Machine-learning estimates, not calculations

Within surrogate HSE06, Hf in place of one Ga atom paired with Nb replacing a Ga atom in wurtzite GaN (remark: shallow levels aren't counted) is found to have a transition level for +3/+2 relative to the VBM of 1.56 eV. Within ML-HSE06, the 1NN complex of Mg substituting for Hf with the Ag-on-Hf substitution in HfO2 (Pca21) (remark: shallow levels aren't counted) is found to have a -2/-3 charge-state transition energy above the VBM of 1.64 eV.